Approximate values: calculated results with some random noise added.

Evaluating the pairing energy (> 0 is attractive) for C_O[2-] + La_Zr[-] ⇌ (C_O-La_Zr)[3-] for C_O–La_Zr in ordered Hf0.5Zr0.5O2 (Pc, modeled as an ordered alloy) with approximate r²SCAN gives about -0.70 eV.
Note on Ti on Al's site next to Y on Al's site in alpha-Al2O3 (R-3c): pairing energy (> 0 is attractive) for neutral pair from neutral constituents with approximate HSE06 is 0.55 eV.
Result for monolayer LaOBr stacked on monolayer MoO3, approximate r²SCAN+rVV10 with HSE06 band edges level, electron barrier from MoO3 into LaOBr: about 4.25 eV.
Checked the approximate r²SCAN pairing energy (> 0 is attractive) for O_As[+] + V_As[0] ⇌ (O_As-V_As)[+] for O_As–V_As in B3 AlAs (remark: the host may rearrange around O_As–v_As(+1); O_As–v_As can rearrange into a lower defect) and got 0.55 eV.
Entry for Mg in place of Ge or Si at the interface of Ge on Si(111) (1.95×10¹⁴ per cm²): approximate r²SCAN energy on the substitutional site in the interior of Ge relative to the main interface site = 0.04 eV.
For KAgO(110) (I4/mmm)/PtS2(0001) (P-3m1), the approximate r²SCAN+rVV10 with HSE06 band edges hole barrier from KAgO into PtS2 is about 0.4 eV.
For N on O's site next to a vacancy of Cu in Cu2O (Pn-3m), we find the approximate HSE06 pairing energy (> 0 is attractive) for Fermi level in the middle of the gap to be -1.04 eV.
Density functional theory with approximate r²SCAN puts the energy difference ΔE for Si-site substitution in the first Si atomic layer, measured from the main interface site for Be in place of Ge or Si at the interface of Si0.5Ge0.5 on Si(001) (1.69×10¹⁴ per cm²) (remark: the alloy is an ordered stand-in) at 0.3 eV.
Method: approximate HSE06; property: E_rel of an interstitial in bulk Si vs. the main interface site; structure: Br as an interstitial at the interface of Ge on Si(110) (1.59×10¹⁴ per cm²) (remark: another sort of site lies lower); value: 0.24 eV.
We report the approximate HSE06 pairing energy (> 0 is attractive) for neutral pair from neutral constituents for S on P's site next to Si on In's site in zinc-blende InP (F-43m) as about -0.4 eV.
According to approximate HSE06, the (+/0) donor level above the valence band for B_Al–Y_Al in w-AlN equals about 1.05 eV.
We report the approximate r²SCAN+rVV10 with HSE06 band edges hole barrier from Mo0.5W0.5S2 into MoSeTe for monolayer MoSeTe stacked on monolayer Mo0.5W0.5S2 (remark: this method failed a lab check: barrier for holes) as -1.05 eV.
